Q: What does ML-DFT-HSE06 give for C2H18CdN2O12Te2 (P-1)?
A: The predicted band gap is 5.35 eV.